TaIr₅B₄ [No. 12] | ML-DFT (r2SCAN) | absorption cross section per unit volume of a small sphere in water from 400 to 700 nm 12 μm²/μm³
Ca₂NiBRh₇W₄ [No. 187] | ML-DFT (r2SCAN) | absorption cross section per unit volume of a small sphere in water from 400 to 700 nm 11 μm²/μm³
ZrRh₂Te₄ [No. 12] | ML-DFT (r2SCAN) | absorption cross section per unit volume of a small sphere in water from 400 to 700 nm 16 μm²/μm³
CaRhSi₃ [No. 107] | ML-DFT (r2SCAN) | absorption cross section per unit volume of a small sphere in water from 400 to 700 nm 19 μm²/μm³
Ca2Pd3Ga [R-3m] | ML-DFT (r2SCAN) | absorption cross section per unit volume of a small sphere in water from 400 to 700 nm 26 μm²/μm³
TiZnNi6 [P-6m2] | ML-DFT (r2SCAN) | absorption cross section per unit volume of a small sphere in water from 400 to 700 nm 11 μm²/μm³
Y₂O₃Bi [No. 25] | ML-DFT (r2SCAN) | absorption cross section per unit volume of a small sphere in water from 400 to 700 nm 14 μm²/μm³
Nb₄Sn₃ [No. 139] | ML-DFT (r2SCAN) | absorption cross section per unit volume of a small sphere in water from 400 to 700 nm 11 μm²/μm³
SrAg2InNi [Imm2] | ML-DFT (r2SCAN) | absorption cross section per unit volume of a small sphere in water from 400 to 700 nm 25 μm²/μm³
HfCoCuAl [No. 216] | ML-DFT (r2SCAN) | absorption cross section per unit volume of a small sphere in water from 400 to 700 nm 16 μm²/μm³
W₄MgC₂S [No. 187] | ML-DFT (r2SCAN) | absorption cross section per unit volume of a small sphere in water from 400 to 700 nm 16 μm²/μm³
LaPt6Ge4 [P-6m2] | ML-DFT (r2SCAN) | absorption cross section per unit volume of a small sphere in water from 400 to 700 nm 14 μm²/μm³
CrFe₃Ru₄ [No. 123] | ML-DFT (r2SCAN) | absorption cross section per unit volume of a small sphere in water from 400 to 700 nm 7.7 μm²/μm³
Sr₃La₂Zn₃₀Cu₃₀ [No. 71] | ML-DFT (r2SCAN) | absorption cross section per unit volume of a small sphere in water from 400 to 700 nm 20 μm²/μm³
Co2In2Ga [Immm] | ML-DFT (r2SCAN) | absorption cross section per unit volume of a small sphere in water from 400 to 700 nm 13 μm²/μm³
ZrYIr [No. 215] | ML-DFT (r2SCAN) | absorption cross section per unit volume of a small sphere in water from 400 to 700 nm 13 μm²/μm³
BaNdMn2O5 [P4/nmm] | ML-r2SCAN+U | absorption cross section per unit volume of a small sphere in water from 400 to 700 nm 2.6 μm²/μm³
ClRh₂In₂ [No. 12] | ML-DFT (r2SCAN) | absorption cross section per unit volume of a small sphere in water from 400 to 700 nm 17 μm²/μm³
Y2Ir4PdSn3 [P-4m2] | ML-DFT (r2SCAN) | absorption cross section per unit volume of a small sphere in water from 400 to 700 nm 17 μm²/μm³
ZnGaN [No. 129] | ML-DFT (r2SCAN) | absorption cross section per unit volume of a small sphere in water from 400 to 700 nm 18 μm²/μm³
La₂RhPdP₂ [No. 187] | ML-DFT (r2SCAN) | absorption cross section per unit volume of a small sphere in water from 400 to 700 nm 17 μm²/μm³
ScPd₆Bi [No. 123] | ML-DFT (r2SCAN) | absorption cross section per unit volume of a small sphere in water from 400 to 700 nm 11 μm²/μm³
BaTaNb2Ga2Mo [P4mm] | ML-DFT (r2SCAN) | absorption cross section per unit volume of a small sphere in water from 400 to 700 nm 12 μm²/μm³
MgInF6 [Fm-3m] | ML-DFT (r2SCAN) | absorption cross section per unit volume of a small sphere in water from 400 to 700 nm 2.2 μm²/μm³
CuSb₂TeRh₃ [No. 8] | ML-DFT (r2SCAN) | absorption cross section per unit volume of a small sphere in water from 400 to 700 nm 15 μm²/μm³
Th₅Sn₃W₃ [No. 65] | ML-DFT (r2SCAN) | absorption cross section per unit volume of a small sphere in water from 400 to 700 nm 11 μm²/μm³
NiBi [Pmma] | ML-r2SCAN+rVV10 | absorption cross section per unit volume of a small sphere in water from 400 to 700 nm 15 μm²/μm³
Zr₂CuGe₉Sb₃W₂₁ [No. 194] | ML-DFT (r2SCAN) | absorption cross section per unit volume of a small sphere in water from 400 to 700 nm 11 μm²/μm³
Y₄PtCu₃ [No. 10] | ML-DFT (r2SCAN) | absorption cross section per unit volume of a small sphere in water from 400 to 700 nm 28 μm²/μm³
YAu2Zn [R-3m] | ML-DFT (r2SCAN) | absorption cross section per unit volume of a small sphere in water from 400 to 700 nm 30 μm²/μm³
Ce₂Pu₈Hf₁₅Co₉ [No. 8] | ML-DFT (r2SCAN) | absorption cross section per unit volume of a small sphere in water from 400 to 700 nm 12 μm²/μm³
Sc₂Ni₃AuCo₄ [No. 115] | ML-DFT (r2SCAN) | absorption cross section per unit volume of a small sphere in water from 400 to 700 nm 15 μm²/μm³